At the ML-HSE06+SOC level, the interface of In<sub>0.0625</sub>Al<sub>0.5</sub>Ga<sub>0.4375</sub>N with In<sub>x</sub>Al<sub>1−x</sub>N (x = 0.3125), strained to GaN (0001) (remark: this method failed a lab check) shows a conduction band offset of In<sub>0.3125</sub>Al<sub>0.6875</sub>N with respect to In<sub>0.0625</sub>Al<sub>0.5</sub>Ga<sub>0.4375</sub>N of -0.59 eV.
At the ML-HSE06+SOC level, the interface of In<sub>x</sub>Ga<sub>1−x</sub>As (x = 0.5625) with In<sub>x</sub>Al<sub>1−x</sub>Sb (x = 0.9375), strained to CdTe (001) (remark: this method failed a lab check) shows a conduction band offset of In<sub>0.9375</sub>Al<sub>0.0625</sub>Sb with respect to In<sub>0.5625</sub>Ga<sub>0.4375</sub>As of 0.79 eV.
According to ML-HSE06+SOC, the interface of In<sub>0.4375</sub>Ga<sub>0.5625</sub>As<sub>0.625</sub>P<sub>0.375</sub> with Al<sub>0.25</sub>Ga<sub>0.75</sub>As<sub>0.875</sub>Sb<sub>0.125</sub>, strained to GaAs (110) (remark: this method failed a lab check) has a conduction band offset of Al<sub>0.25</sub>Ga<sub>0.75</sub>As<sub>0.875</sub>Sb<sub>0.125</sub> with respect to In<sub>0.4375</sub>Ga<sub>0.5625</sub>As<sub>0.625</sub>P<sub>0.375</sub> of 0.29 eV.
According to ML-HSE06+SOC, the interface of ZnS<sub>1−x</sub>Se<sub>x</sub> (x = 0.75) with In<sub>x</sub>Ga<sub>1−x</sub>P (x = 0.375), strained to GaAs (110) (remark: this method failed a lab check) has a conduction band offset of In<sub>0.375</sub>Ga<sub>0.625</sub>P with respect to ZnS<sub>0.25</sub>Se<sub>0.75</sub> of 0.13 eV.
According to ML-HSE06+SOC, the interface of AlP<sub>1−x</sub>Sb<sub>x</sub> (x = 0.5625) with MgS<sub>1−x</sub>Se<sub>x</sub> (x = 0.6875), strained to InP (001) (remark: this method failed a lab check) has a conduction band offset of MgS<sub>0.3125</sub>Se<sub>0.6875</sub> with respect to AlP<sub>0.4375</sub>Sb<sub>0.5625</sub> of 0.13 eV.
At the ML-HSE06+SOC level, the interface of InP with Al<sub>0.75</sub>Ga<sub>0.25</sub>As<sub>0.6875</sub>Sb<sub>0.3125</sub>, strained to InP (001) (remark: this method failed a lab check) shows a conduction band offset of Al<sub>0.75</sub>Ga<sub>0.25</sub>As<sub>0.6875</sub>Sb<sub>0.3125</sub> with respect to InP of 0.59 eV.
According to ML-HSE06+SOC, the interface of Si<sub>1−x</sub>Ge<sub>x</sub> (x = 0.96875) with Ge, strained to GaAs (001) (remark: this method failed a lab check) has a conduction band offset of Ge with respect to Si<sub>0.03125</sub>Ge<sub>0.96875</sub> of 0.00 eV.
According to ML-HSE06+SOC, the interface of Ge with In<sub>x</sub>Al<sub>1−x</sub>P (x = 0.5), strained to In<sub>0.0625</sub>Ga<sub>0.9375</sub>As (001) (remark: this method failed a lab check) has a conduction band offset of In<sub>0.5</sub>Al<sub>0.5</sub>P with respect to Ge of 0.13 eV.
According to ML-HSE06+SOC, the interface of In<sub>x</sub>Al<sub>1−x</sub>P (x = 0.6875) with Cd<sub>0.375</sub>Mg<sub>0.625</sub>S<sub>0.3125</sub>Se<sub>0.6875</sub>, strained to GaAs (110) (remark: this method failed a lab check) has a conduction band offset of Cd<sub>0.375</sub>Mg<sub>0.625</sub>S<sub>0.3125</sub>Se<sub>0.6875</sub> with respect to In<sub>0.6875</sub>Al<sub>0.3125</sub>P of -0.26 eV.
According to ML-HSE06+SOC, the interface of Zn<sub>x</sub>Mg<sub>1−x</sub>S (x = 0.1875) with Si<sub>1−x</sub>Ge<sub>x</sub> (x = 0.9375), strained to GaAs (110) (remark: this method failed a lab check) has a conduction band offset of Si<sub>0.0625</sub>Ge<sub>0.9375</sub> with respect to Zn<sub>0.1875</sub>Mg<sub>0.8125</sub>S of -0.38 eV.
According to ML-HSE06+SOC, the interface of In<sub>x</sub>Ga<sub>1−x</sub>As (x = 0.5) with AlAs<sub>1−x</sub>Sb<sub>x</sub> (x = 0.1875), strained to InP (001) (remark: this method failed a lab check) has a conduction band offset of AlAs<sub>0.8125</sub>Sb<sub>0.1875</sub> with respect to In<sub>0.5</sub>Ga<sub>0.5</sub>As of 0.65 eV.
According to ML-HSE06+SOC, In0.75Ga0.25As/GaSb on Al0.125Ga0.875Sb(001) (remark: this method failed a lab check) has a conduction band offset of GaSb with respect to In<sub>0.75</sub>Ga<sub>0.25</sub>As of 0.87 eV.
According to ML-HSE06+SOC, the interface of GaP with In<sub>0.1875</sub>Al<sub>0.25</sub>Ga<sub>0.5625</sub>N, strained to GaN (0001) (remark: this method failed a lab check) has a conduction band offset of In<sub>0.1875</sub>Al<sub>0.25</sub>Ga<sub>0.5625</sub>N with respect to GaP of -0.22 eV.
At the ML-HSE06+SOC level, the interface of Zn<sub>0.4375</sub>Mg<sub>0.5625</sub>Se<sub>0.3125</sub>Te<sub>0.6875</sub> with In<sub>x</sub>Al<sub>1−x</sub>Sb (x = 0.3125), strained to GaSb (110) (remark: this method failed a lab check) shows a conduction band offset of In<sub>0.3125</sub>Al<sub>0.6875</sub>Sb with respect to Zn<sub>0.4375</sub>Mg<sub>0.5625</sub>Se<sub>0.3125</sub>Te<sub>0.6875</sub> of 0.08 eV.
According to ML-HSE06+SOC, the interface of Si<sub>1−x</sub>Ge<sub>x</sub> (x = 0.28125) with Ge<sub>1−x</sub>Sn<sub>x</sub> (x = 0.03125), strained to GaSb (001) (remark: this method failed a lab check) has a conduction band offset of Ge<sub>0.96875</sub>Sn<sub>0.03125</sub> with respect to Si<sub>0.71875</sub>Ge<sub>0.28125</sub> of 0.16 eV.
According to ML-HSE06+SOC, the interface of ZnSe with Si<sub>1−x</sub>Ge<sub>x</sub> (x = 0.75), strained to Si<sub>0.5625</sub>Ge<sub>0.4375</sub> (110) (remark: this method failed a lab check) has a conduction band offset of Si<sub>0.25</sub>Ge<sub>0.75</sub> with respect to ZnSe of -0.07 eV.